This document contains no calculations or measurements, only machine-learned estimates of what each named method would give. Some random noise has been added.

Estimated HSE interstitial-to-cluster binding energy for interstitial copper attached to a vacancy whose nearest neighbours include four Al in silicon-I (remark: all defects neutral): 2.0 eV.
According to estimated HSE, the binding energy of the complex for neutral defects (isolated defects minus complex) for Zn on Ge's site next to interstitial Mo in diamond-cubic Ge (Fd-3m) equals 2.0 eV.
What does estimated HSE give for the binding energy (isolated defects minus complex) for neutral defects of Nb_In–Vac_In in bixbyite indium oxide? 3.7 eV.
For Pd on Ge's site next to Pd on Ge's site in diamond-cubic Ge (Fd-3m), the estimated HSE complex binding energy (energy cost of separating the pair) for neutral defects is about 0.2 eV.
At the estimated r²SCAN level, the dopant segregation energy (positive if the dopant prefers the semiconductor interior to every interface site) for substitutional carbon on the Si site at the interface of Pt3In on silicon(110) (remark: an idealized interface) is about -1.3 eV.
The estimated HSE prediction for the E_bind for neutral pair from neutral constituents (positive if bound) of Zn on Ge's site next to interstitial B in zinc-blende SiGe (F-43m, an ordered alloy) is 2.4 eV.
This section concerns a vacancy on the O sublattice neighboring interstitial Zn in ordered Hf₀.₅Zr₀.₅O₂ (Pc, an ordered alloy), whose pairing energy (neutral pair from neutral constituents, positive if bound) in estimated HSE is 1.72 eV.
Based on estimated HSE, the Eb for neutral pair from neutral constituents (energy cost of separating the pair) for interstitial Au next to interstitial F in α-quartz SiO2 (P3221) is estimated at about 2.65 eV.
For La on Ti's site next to interstitial Ti in rutile TiO2 (P42/mnm), the association energy (positive = bound) for neutral defects expected from estimated HSE is 3.7 eV.
Estimated r2SCAN+rVV10 relaxed separation work (lower of the values for leaving the impurity on the film or on the substrate) for the gold(111)/baddeleyite-structured zirconia(001) junction incorporating 1.1e15 atoms/cm² of sulfur (remark: this method failed a lab check: a work of adhesion's change between two substrates): 0.34 J/m^2.
For a Cr–Pd defect pair (Cr_i–Pd_i) in diamond (C), we find the estimated HSE binding energy E_b for neutral pair from neutral constituents (energy cost of separating the pair) to be about 3.6 eV.
With exchange and correlation described by estimated r²SCAN, the work of separation for the osmium(0001)/Pt-terminated PtCoO2(0001) interface after the addition of boron at a coverage of 0.86 ML (remark: not checked against measurements) is 4.6 J/m^2.
At the estimated r²SCAN level, the best-site segregation energy (interface minus semiconductor interior) for a-Ta0.8B0.2O2.3 on Si3Ge(001) with the Te_Si substitutional defect at the interface (remark: an idealized interface; a learned potential made the glass) is -1.2 eV.
For reference, the estimated r2SCAN+rVV10 relaxed separation work for gold(001) bonded to palladium silicide (0001) with chlorine impurities at 9.2e14 cm⁻² in between (remark: this method has passed no lab check, and failed one on pairs that react) is 0.7 J/m^2.
